Approximate values from a learned model for known or invented materials (not first-principles results):

formula	functional	remark	n-type Schottky barrier [eV]
monolayer ZrNCl/Sn(101)	ML-r2SCAN+rVV10 with HSE06 band edges	this method failed a lab check	0.18
monolayer WS2/Ti3C2Cl2	ML-r2SCAN+rVV10 with HSE06 band edges	this method failed a lab check	0.83
monolayer SnSe/PtTe2	ML-r2SCAN+rVV10 with HSE06 band edges	this method failed a lab check	0.93
monolayer SnSe/Ir(100)	ML-r2SCAN+rVV10 with HSE06 band edges	this method failed a lab check	0.59
monolayer GaSe on Cu3Au(111)	ML-r2SCAN+rVV10 with HSE06 band edges	this method failed a lab check	0.77
monolayer SnSe/Pt(111)	ML-r2SCAN+rVV10 with HSE06 band edges	this method failed a lab check	0.87
monolayer PtSe2/Zn(10-10)	ML-r2SCAN+rVV10 with HSE06 band edges	this method failed a lab check	0.74
monolayer ZrS2/Re(0001)	ML-r2SCAN+rVV10 with HSE06 band edges	this method failed a lab check	0.44